ML-DFT-r2SCAN predicts that SrGeP2 in C2/c has a hole effective mass of 1.33 m_0. ML-DFT-r2SCAN predicts that La6Se5 in C2/m has a formation energy per atom of -2.01 eV/atom. ML-r2SCAN+U gives AlGaPd2O7 in P-1 (remark: without LO-TO splitting) a highest Γ-point phonon frequency of 754 cm-1. an ML model of the study of a defect (r2SCAN+rVV10, against HSE06's band edges) predicts that interstitial H in Cu2ZnSiTe4 in Pmn21 (remark: further charges may be stable) has a formation energy of the defect with the Fermi level at mid-gap, under growth conditions that favour it of 1.38 eV. ML-HSE06 with spin-orbit coupling where it matters, averaged at 300 K, over all directions gives Cu2YBTe2Se2 in C2 an average hole effective mass (HSE06) of 0.50 m_0. ML-DFT-HSE06 gives V on Y's site in SrY2O4 in Fd-3m (remark: further charges may be stable) a (0/1-) acceptor level above the valence band of 4.15 eV. ML-r2SCAN+rVV10 predicts that K6Al7Ge3P5 in P2_1/c has a bulk elastic modulus of 39.3 GPa. ML-HSE06 + spin-orbit coupling gives the HgSe0.875S0.125–InAs0.8125P0.1875 heterointerface (substrate: In0.625Al0.375As(001)) (remark: this method failed a lab check) a valence band step from the second layer to the first layer of -0.09 eV. ML-DFT-HSE06 predicts that Sc on C's site in Mg2C3 in Pnnm (remark: further charges may be stable) has a (1+/0) donor level above the valence band of 1.18 eV. ML-r2SCAN+rVV10 with HSE06 band edges predicts that a P2_1/m TiS3 (001)/F-43m NbFeSb (110) junction has a valence band step from the substrate to the film of 0.01 eV. ML-HSE06 + spin-orbit coupling gives the In0.625Ga0.375As0.6875P0.3125–ZnS0.25Se0.0625Te0.6875 heterointerface (substrate: In0.1875Al0.8125As(001)) (remark: this method failed a lab check) a conduction band step from the first layer to the second layer of 0.85 eV. ML-r2SCAN+rVV10 predicts that Zr2Co2SnTe in P-4m2 (temperature: 300) has an isotopically pure average lattice thermal conductivity at 300 K (r2SCAN, BTE) of 22.4 W/mK.